Output of a DFT surrogate.

TiMo₂S₄(201̄) (C2/m) by ML-RPBE → DFT-RPBE OH adsorption energy -0.34 eV
SrAg₆Zn₂(221) (P4/mmm) by ML-RPBE → RPBE ΔE_ads(*H) 0.06 eV
ScZnSn2 (P4/mmm), (100) surface by ML-RPBE → DFT-RPBE OH adsorption energy -1.06 eV
Bi₂Te₃(111̄) (C2) by an ML model of the study of adsorption in HSE06 (starting from r2SCAN's structures) → H adsorption energy (HSE06) 0.72 eV
FeRh (P4/mmm), (101) surface by ML-RPBE → DFT-RPBE COOH adsorption energy -0.74 eV
Rb₅SnP₃(001) (Pnma) by ML-RPBE → RPBE ΔE_ads(*H) 0.16 eV
Ag₂BeGeS₄(213) (I4̄) by an ML model of the study of adsorption in HSE06 (starting from r2SCAN's structures) → H adsorption energy (HSE06) 0.30 eV
La2In2Cd (Cmmm), (010) surface by ML-RPBE → RPBE ΔE_ads(*O) -1.77 eV